Estimated by a model fitted to DFT

surrogate r2SCAN+rVV10 gives a film of tetragonal Ir₃Si(110) on tetragonal titanium diantimonide (101) a work of interfacial separation of 4.13 J m⁻².